Rough figures, taken from calculations and perturbed at random

Within approximate hybrid DFT (HSE06), B migration by the interstitial mechanism in GaN (P63mc) (wurtzite, charge +1) is found to have a migration barrier (within the (0 0 1) plane) of 1.82 eV.

S on O's site next to a vacancy of Zn in wurtzite ZnO (P63mc) was studied in approximate hybrid DFT (HSE06) (remark: S_O–v_Zn can rearrange into a lower defect), where its transition level above valence band (+1/0) equals 1.28 eV.

Within approximate hybrid DFT (HSE06), B on N's site next to Be on B's site in h-BN (P63/mmc) is found to have a binding energy (positive if they attract) (B_N(-1) + Be_B(-1) → B_N–Be_B(-2)) of -1.1 eV.

C on O's site next to Sr on Hf's site in monoclinic HfO2 (P21/c) was studied in approximate hybrid DFT (HSE06) (remark: the host may rearrange around C_O–Sr_Hf(+1)), where its transition level above valence band (+1/-1) equals 3.51 eV.